{"compound": "IrSr3Ru", "space_group": "Pmmm, #47", "method": "ML-r2SCAN", "lowest unscreened intraband plasma energy over electric-field directions [eV]": 2.0}
{"compound": "AlInBiHO5", "space_group": "Ibam, #72", "method": "ML-r2SCAN", "e⁻ polaron eff. mass [mₑ]": 1.0}
{"compound": "LaNiAgPdAu6", "space_group": "P4/mmm, #123", "method": "ML-r2SCAN", "density ρ [g cm⁻³]": 14}
{"compound": "Ru5Ir7", "space_group": "Cm, #8", "method": "ML-r2SCAN", "cohesive energy of the solid [eV per atom]": 6.9}
{"compound": "BiPd4Si2", "space_group": "P42/mnm, #136", "method": "ML-r2SCAN", "DOS(E_F) (with SOC) [per eV per atom]": 0.39}
{"compound": "CsMg4Sb3", "space_group": "P4/mmm, #123", "system": "300 K", "method": "ML-r²SCAN+rVV10", "lattice thermal conductivity including grain-boundary scattering (100 nm grains) [W/(m·K)]": 1.6}
{"compound": "K4LaNb5O15", "space_group": "C2", "method": "ML-r2SCAN", "F_vib including zero-point energy at 298 K [meV per atom]": 29}
{"compound": "C28H20Mo2N4O20Sr", "space_group": "P-1, #2", "method": "ML-r²SCAN+rVV10 shifted to the HSE06 gap", "photon energy hν at the 1 per micron onset of direct absorption [eV]": 3.5}
{"compound": "HfNiAgAl", "space_group": "P-3m1", "method": "ML-r2SCAN", "ρλ product along the best axis [×10⁻¹⁶ Ω m²]": 15}
{"compound": "BaSm2O4", "space_group": "Pnma, #62", "method": "ML-r2SCAN", "remark": "4f levels left out", "predicted ∂E_g/∂(ln V) [eV]": 0.2}
{"compound": "CdScCrS4", "space_group": "Imma, #74", "system": "300 K", "method": "ML-r2SCAN", "median v_g (heat carriers) [km/s]": 2.7}
{"compound": "TiFe2Sb5Te", "space_group": "P-31m, #162", "method": "ML-r2SCAN", "transport spin polarisation [%]": 14}
{"compound": "NiAl on AlN(10-10)", "method": "ML-r²SCAN with HSE06 band edges", "remark": "this method failed a lab check", "hole barrier height [eV]": 3.0}
{"compound": "HfNbZnIn", "space_group": "Pm, #6", "method": "ML-r2SCAN", "real part of the dielectric function at 633 nm": 3}
{"compound": "SrPtV2O8", "space_group": "P-3m1, #164", "method": "ML-r²SCAN+U", "frequency of the highest phonon mode [cm-1]": 1005}
{"compound": "Fe2Mg3", "space_group": "I4/mmm, #139", "method": "ML-OFR2", "energy of the lowest non-ferromagnetic order relative to the ferromagnetic state [meV per magnetic atom]": -1}